# Values estimated by a neural network for materials that may not exist

half-Heusler YNiSb(100) on top of monoclinic HfZrO4(001) [ferroelectric hafnia (100)] / ML-r2SCAN+rVV10 (remark: this method failed a lab check) / work of separation (WoS): 1.5 J/m2
P3121 Te(10-10) on Cm InGa3N4(010) [wurtzite (11-20)] / ML-r2SCAN+rVV10 (remark: this method failed a lab check) / work of separation (WoS): 0.7 J/m2
rhombohedral NaTmS2(0001) on top of cubic InP(110) / ML-r2SCAN+rVV10 (remark: this method failed a lab check) / work of separation (WoS): 0.3 J/m2
α-W(110) on top of cubic TaN(100) / ML-r2SCAN+rVV10 (remark: this method failed a lab check) / work of separation (WoS): 4.1 J/m2
rhombohedral Sr2NBr(0001) on top of rhombohedral YOF(0001) / ML-r2SCAN+rVV10 (remark: this method failed a lab check) / work of separation (WoS): 0.3 J/m2
tetragonal Nb5Se4(110) on top of tetragonal V8N(100) / ML-r2SCAN+rVV10 (remark: this method failed a lab check) / work of separation (WoS): 2.8 J/m2
cubic TiW(100) [bcc (100)] on top of trigonal MgO2H2(0001) / ML-r2SCAN+rVV10 (remark: this method failed a lab check) / work of separation (WoS): 0.6 J/m2
P-3m1 Ba3MgNb2O9(0001) on Pna21 CdP2(110) / ML-r2SCAN+rVV10 (remark: this method failed a lab check) / work of separation (WoS): 0.9 J/m2